Approximate values from a learned model for known or invented materials (not simulated directly)

[ML-r2SCAN meta-GGA] O2Ir3Sn (P63/mmc): bulk modulus = 233 GPa
[ML-r2SCAN meta-GGA] LiGeVO5(100) slab (Pnma): adsorption energy of H2O by r2SCAN = -0.96 eV